Surrogate-model predictions

Task: estimate the ML-estimated r²SCAN+rVV10 result for a B2 TiRe(111)/trigonal Sm2O2Se(01-11) junction (remark: this method failed a lab check: work of separation).
Answer: work of separation W_sep 2.13 J/m2

Task: estimate the ML-estimated r²SCAN+rVV10 result for an antiperovskite Ti3InN(100)/tetragonal BaHI(001) junction (remark: this method failed a lab check: work of separation).
Answer: work of separation W_sep 0.43 J/m2

Q: What does ML-estimated r²SCAN+rVV10 give for a cubic Mo3Si(100)/cubic Pd3Sn(100) junction?
A: The work of separation W_sep is 4.33 J/m2.

Task: estimate the ML-estimated r²SCAN+rVV10 result for a cubic BaSe(100)/tetragonal CdAs2(110) junction.
Answer: work of separation W_sep 0.77 J/m2

Q: What does ML-estimated r²SCAN+rVV10 give for an orthorhombic SrSn(001)/rhombohedral RbTbSe2(10-14) junction (remark: this method failed a lab check: work of separation)?
A: The work of separation W_sep is 0.54 J/m2.

Task: estimate the ML-estimated r²SCAN+rVV10 result for a monoclinic HgCdO2(11-1)/tetragonal MnF2(110) junction.
Answer: work of separation W_sep 0.74 J/m2

Task: estimate the ML-estimated r²SCAN+rVV10 result for a MAX-phase Ti2GaN(10-10)/C15 YPt2(110) junction.
Answer: work of separation W_sep 2.11 J/m2

Q: What does ML-estimated r²SCAN+rVV10 give for a tetragonal Co2B(110)/cubic SrF2(111) junction (remark: this method failed a lab check: work of separation)?
A: The work of separation W_sep is 1.19 J/m2.

Task: estimate the ML-estimated r²SCAN+rVV10 result for a Heusler Co2MnGe(100)/hexagonal MnAs(10-10) junction.
Answer: work of separation W_sep 2.78 J/m2

Task: estimate the ML-estimated r²SCAN+rVV10 result for CoAl(110) on NbC(110) (rock salt structure) (remark: this method has passed no lab check, and failed one on pairs that react).
Answer: work of separation W_sep 3.84 J/m2

Q: What does ML-estimated r²SCAN+rVV10 give for La(001) on a BaF2(111) (fluorite type) substrate (remark: this method failed a lab check: a work of adhesion's change between two substrates)?
A: The work of separation W_sep is 0.76 J/m2.

Q: What does ML-estimated r²SCAN+rVV10 give for a rhombohedral Sb(0001)/Td-TaIrTe4(001) junction?
A: The work of separation W_sep is 0.31 J/m2.

Q: What does ML-estimated r²SCAN+rVV10 give for a rhombohedral RbTmS2(10-11)/trigonal Nd2O2Se(01-11) junction?
A: The work of separation W_sep is 0.92 J/m2.

Task: estimate the ML-estimated r²SCAN+rVV10 result for a rutile IrO2(101)/cubic ScPt(110) junction.
Answer: work of separation W_sep 4.03 J/m2

Q: What does ML-estimated r²SCAN+rVV10 give for Fm-3m YP(100) on Pmmn Cu3Sn(001)?
A: The work of separation W_sep is 0.98 J/m2.

Task: estimate the ML-estimated r²SCAN+rVV10 result for CoAl(110) on a TiO2-terminated BaTiO3(001) (cubic perovskite type) substrate (remark: this method failed a lab check: a work of adhesion's change between two substrates).
Answer: work of separation W_sep 1.84 J/m2

Task: estimate the ML-estimated r²SCAN+rVV10 result for Pm-3n V3Sn(100) on P63/mmc NbSe2(0001).
Answer: work of separation W_sep 2.03 J/m2

Q: What does ML-estimated r²SCAN+rVV10 give for Al(111) on a Ga2O3(11−20) (corundum structure) substrate (remark: this method failed a lab check: a work of adhesion's change between two substrates)?
A: The work of separation W_sep is 1.83 J/m2.

Task: estimate the ML-estimated r²SCAN+rVV10 result for a SnSe(010) [Cmcm]/cubic PbTiO3(100) junction.
Answer: work of separation W_sep 0.51 J/m2

Task: estimate the ML-estimated r²SCAN+rVV10 result for a cubic ScAl3(110)/trigonal Ta2C(01-11) junction.
Answer: work of separation W_sep 3.37 J/m2

Task: estimate the ML-estimated r²SCAN+rVV10 result for a hexagonal BaNiO3(11-20)/rhombohedral AlF3(01-12) junction.
Answer: work of separation W_sep 2.11 J/m2

Q: What does ML-estimated r²SCAN+rVV10 give for a rock-salt NdSb(100)/CrB-type TaB(010) junction?
A: The work of separation W_sep is 2.9 J/m2.

Q: What does ML-estimated r²SCAN+rVV10 give for a cubic Mo3Si(110)/cubic ZrO2(111) junction (remark: this method failed a lab check: work of separation)?
A: The work of separation W_sep is 1.67 J/m2.

Task: estimate the ML-estimated r²SCAN+rVV10 result for a cubic LuMg(111)/loellingite FeAs2(001) junction (remark: this method failed a lab check: work of separation).
Answer: work of separation W_sep 3.65 J/m2

Task: estimate the ML-estimated r²SCAN+rVV10 result for I4/mmm NbPd3(101) on P6/mmm VB2(10-12).
Answer: work of separation W_sep 4.53 J/m2

Task: estimate the ML-estimated r²SCAN+rVV10 result for a fcc Rh(110)/hexagonal Be(0001) junction.
Answer: work of separation W_sep 4.79 J/m2

Task: estimate the ML-estimated r²SCAN+rVV10 result for an orthorhombic LaRh(010)/δ-ZnCl2(010) junction (remark: this method failed a lab check: work of separation).
Answer: work of separation W_sep 1.39 J/m2

Q: What does ML-estimated r²SCAN+rVV10 give for a tetragonal TaO2(110)/cubic InP(111)A junction (remark: this method failed a lab check: work of separation)?
A: The work of separation W_sep is 1.51 J/m2.

Q: What does ML-estimated r²SCAN+rVV10 give for a tetragonal TaO2(100)/cubic GaP(110) junction (remark: this method failed a lab check: work of separation)?
A: The work of separation W_sep is 0.33 J/m2.

Q: What does ML-estimated r²SCAN+rVV10 give for a cubic SrTiO3(100)/tetragonal Cu2ZnSnSe4(100) junction?
A: The work of separation W_sep is 0.42 J/m2.

Task: estimate the ML-estimated r²SCAN+rVV10 result for P6/mmm VB2(10-12) on Pnnm OsP2(101) (remark: this method failed a lab check: work of separation).
Answer: work of separation W_sep 3.71 J/m2

Q: What does ML-estimated r²SCAN+rVV10 give for Pm-3n V3Si(111) on Fm-3m LaSb(100)?
A: The work of separation W_sep is 2.11 J/m2.